Machine-learning estimates, not calculations

Task: estimate the ML-HSE result for C on O's site next to interstitial Be in monoclinic ZrO2 (P21/c).
Answer: binding energy (positive if they attract) (C_O(+6) + Be_i(+2) → C_O–Be_i(+8)) -1.53 eV

Task: estimate the ML-estimated HSE result for the C-Fe pair (C<sub>O</sub>–Fe<sub>Hf</sub>) in orthorhombic HfO<sub>2</sub> (hafnium oxide) (#29) (remark: shallow levels aren't counted).
Answer: transition level above valence band (+6/+5) 0.43 eV